Machine-learning estimates, not calculations

1. monoclinic HfO2, complex of Ta on the Hf site and substitutional Te on the O sublattice: surrogate HSE06 binding energy for Ta_Hf(+1) + Te_O(+2) → Ta_Hf–Te_O(+3) -0.13 eV